A fitted model's guesses for possibly hypothetical materials.

Calculations on Al4Zn4InHgAu16 (space group Pm) with ML-r2SCAN yield a reflectance (650 nm) of 75.0 %.
Calculations on TiPd2CuAu (space group P2_1/m, monoclinic) with ML-r2SCAN yield a reflectance (650 nm) of 57.6 %.
Calculations on TiAl5Zn12Ni9 (space group R3, rhombohedral) with ML-r2SCAN yield a reflectance (650 nm) of 56.1 %.
Calculations on Ti2Zr2Cu2InGa (space group P-4m2, tetragonal) with ML-r2SCAN yield a reflectance (650 nm) of 50.3 %.
With ML-r2SCAN, we obtain for ScMnFe2Si2Ni3 (space group P6_3/mmc, hexagonal) a reflectance (650 nm) of 54.5 %.
Calculations on Ti2Ir3Si2 (space group Pmma) with ML-r2SCAN yield a reflectance (650 nm) of 51.8 %.
With ML-r2SCAN, we obtain for Cu6MgSc (space group P-6m2) a reflectance (650 nm) of 68.5 %.
Calculations on Na4SbSe3 (space group P6/mmm, hexagonal) with ML-r²SCAN+rVV10 yield a reflectance (650 nm) of 21.6 %.
Calculations on CaY16Te3 (space group Cm) with ML-r2SCAN yield a reflectance (650 nm) of 49.8 %.
With ML-r2SCAN, we obtain for Mg2Au (space group P6_222, hexagonal) a reflectance (650 nm) of 79.7 %.
With ML-r2SCAN, we obtain for Sc2AgSi3 (space group Fmmm, orthorhombic) a reflectance (650 nm) of 52.8 %.
Calculations on Zr2Mo3Li2 (space group C2/m, monoclinic) with ML-r2SCAN yield a reflectance (650 nm) of 58.2 %.